Estimated by a model fitted to DFT

Q: What does surrogate r2SCAN+rVV10 give for cubic TiIr<sub>3</sub>(100) on a tetragonal PdHg(110) substrate?
A: The work of separation (WoS) is 3.38 J m⁻².

Task: estimate the surrogate r2SCAN+rVV10 result for tetragonal PbTiO<sub>3</sub>(100) on an orthorhombic Sb<sub>2</sub>Se<sub>3</sub>(101) substrate.
Answer: work of separation (WoS) 0.47 J m⁻²

Task: estimate the surrogate r2SCAN+rVV10 result for rhombohedral LaCuO<sub>3</sub>(11-20) on an orthorhombic BiTi<sub>8</sub>O<sub>7</sub>(010) substrate.
Answer: work of separation (WoS) 3.56 J m⁻²

Q: What does surrogate r2SCAN+rVV10 give for cubic FeRh(100) on a hexagonal YGa<sub>2</sub>(10-11) substrate?
A: The work of separation (WoS) is 3.05 J m⁻².

Task: estimate the surrogate r2SCAN+rVV10 result for tetragonal Hf<sub>3</sub>Ge<sub>2</sub>(100) on an orthorhombic PdSi(011) substrate.
Answer: work of separation (WoS) 3.14 J m⁻²

Q: What does surrogate r2SCAN+rVV10 give for orthorhombic Ru<sub>5</sub>Si<sub>3</sub>(010) on a hexagonal SrAgP(10-12) substrate (remark: this method failed a lab check: work of separation)?
A: The work of separation (WoS) is 2.42 J m⁻².

Task: estimate the surrogate r2SCAN+rVV10 result for cubic TiIr<sub>3</sub>(100) on a cubic LaRu<sub>2</sub>(100) substrate.
Answer: work of separation (WoS) 4.69 J m⁻²

Task: estimate the surrogate r2SCAN+rVV10 result for a Sc(0001) coating on BN(0001) (layered boron nitride type) (remark: this method failed its lab check).
Answer: interfacial cleavage energy 0.39 J m⁻²

Task: estimate the surrogate r2SCAN+rVV10 result for tetragonal GeO<sub>2</sub>(110) on a rhombohedral BaTiF<sub>6</sub>(11-20) substrate.
Answer: work of separation (WoS) 1 J m⁻²

Task: estimate the surrogate r2SCAN+rVV10 result for tetragonal Pr<sub>2</sub>O<sub>2</sub>Te(101) on a cubic GaAs(111)B substrate.
Answer: work of separation (WoS) 1.02 J m⁻²

Q: What does surrogate r2SCAN+rVV10 give for trigonal CaI<sub>2</sub>(0001) on a cubic LiBr(100) substrate?
A: The work of separation (WoS) is 0.17 J m⁻².

Task: estimate the surrogate r2SCAN+rVV10 result for hexagonal MnAs(10-10) on a tetragonal AgGaSe<sub>2</sub>(103) substrate (remark: this method failed a lab check: work of separation).
Answer: work of separation (WoS) 0.91 J m⁻²